Estimated by a model fitted to DFT

ML-estimated HSE06 gives O migration by the vacancy mechanism in C (Fd-3m) (diamond-cubic, on C's site, paired with a vacancy of C, charge +2) a migration barrier of 6.99 eV.
ML-predicted HSE06 predicts that K occupying one Ga site and substitutional La on the In site side by side in In0.5Ga0.5As, with In and Ga in alternate (001) planes (the real alloy is mostly random) has a Fermi-level-dependent binding energy at the conduction band's bottom of -0.12 eV.